Estimates for ideal, clean interfaces

Q: What does ML-r2SCAN+rVV10 give for As(0001) deposited on SrCaGe(101) (remark: this method failed a lab check: work of separation)?
A: The interfacial work of separation is 0.96 J/m2.

Q: What does ML-r2SCAN+rVV10 give for Bi(01-12) deposited on Mo3Al2C(110)?
A: The interfacial work of separation is 1.99 J/m2.